crystal; space group; functional; cohesive energy [eV/atom]
monoclinic Si9S17Te; P21; ML-r2SCAN; 4.22
monoclinic Si18ScC16N; Pm; ML-r2SCAN; 6.28
cubic ZrGe7F32; I-43m; ML-r²SCAN+rVV10; 4.34
triclinic CTiO4; P-1; ML-r2SCAN; 6.24
orthorhombic AsPb2O5; Cmmm; ML-r²SCAN+rVV10; 4.20
rhombohedral LiGe3SbS6; R-3c; ML-r²SCAN+rVV10; 3.59
La2Mo3O12; C2/c; ML-r2SCAN; 6.21
monoclinic LaAuZn11; C2/m; ML-r2SCAN; 2.04
La5Pd3; P-1; ML-r2SCAN; 4.61
orthorhombic ZrSc2AlCuRh; Imm2; ML-r2SCAN; 5.03
NaAs3H8; P2/c; ML-r2SCAN; 2.45
triclinic Sn3O4F4; P-1; ML-r²SCAN+rVV10; 4.56
tetragonal Mg5Pd4In4; I4/m; ML-r2SCAN; 3.14
tetragonal SrLa2Sn9; P4/mmm; ML-r2SCAN; 3.74
SnGeTe3; P21/c; ML-r2SCAN; 2.91
orthorhombic LaSb3Se6; Pmn21; ML-r2SCAN; 3.49
rhombohedral CoTeF6; R-3; ML-r2SCAN; 3.61
InRhPt; Cmcm; ML-r2SCAN; 4.91
Ta2Nb3GaNiSn2N; Pm; ML-r2SCAN; 5.89
orthorhombic Rb2NF5; Cmcm; ML-r2SCAN; 3.06
trigonal Ba3Si4Sb; P31c; ML-r2SCAN; 4.06
CaNi6Zn6; Immm; ML-r2SCAN; 3.20
rhombohedral Y2Ni6Si; R-3m; ML-r2SCAN; 5.01
K2PaF7; C2/c; ML-r2SCAN; 5.14